WPt11Ag2Mg6Yb4 (No. 6) was studied in ML-DFT (r2SCAN), where its R(550 nm) equals 58 %.
Within ML-DFT (r2SCAN), AsPt3C2N6 (No. 205) is found to have a R(550 nm) of 25 %.
Zr2Mg5Sc4 (No. 10) was studied in ML-DFT (r2SCAN), where its R(550 nm) equals 59 %.
Pt5Sc2Sb (No. 55) was studied in ML-DFT (r2SCAN), where its R(550 nm) equals 57 %.